{"compound": "Hf2In3AsSe9", "space_group": "No. 8", "method": "an ML model of an optimally tuned hybrid with spin-orbit coupling", "predicted VBM–CBM gap [eV]": 1.26}
{"compound": "Ti3WN4", "space_group": "Pm-3m", "method": "ML-HSE", "predicted VBM–CBM gap [eV]": 0.00}
{"compound": "C27H29NO6Se", "space_group": "P1", "method": "ML-HSE", "predicted VBM–CBM gap [eV]": 4.08}
{"compound": "CuPd2Co3S8", "space_group": "No. 160", "method": "ML-HSE", "predicted VBM–CBM gap [eV]": 0.00}
{"compound": "VMoPt4", "space_group": "No. 123", "method": "ML-HSE", "predicted VBM–CBM gap [eV]": 0.00}
{"compound": "Sr2BeSi2O7", "space_group": "No. 14", "method": "ML-GW (G₀W₀@r²SCAN)", "predicted VBM–CBM gap [eV]": 8.19}
{"compound": "CdGa10SnTe12Se6", "space_group": "P1", "method": "ML-HSE", "predicted VBM–CBM gap [eV]": 1.42}
{"compound": "RbAu(TeO3)2", "space_group": "P-1", "method": "ML-HSE", "predicted VBM–CBM gap [eV]": 3.23}
{"compound": "RbCaAlF6", "space_group": "No. 74", "method": "ML-HSE", "predicted VBM–CBM gap [eV]": 9.06}
{"compound": "La3Hf6Sc3Se7O14", "space_group": "No. 115", "method": "ML-HSE", "predicted VBM–CBM gap [eV]": 2.27}
{"compound": "zincblende BSb", "method": "ML-HSE06+D3", "predicted VBM–CBM gap [eV]": 1.39}
{"compound": "Sr2HgP2", "space_group": "P21/c", "method": "ML-HSE", "predicted VBM–CBM gap [eV]": 1.39}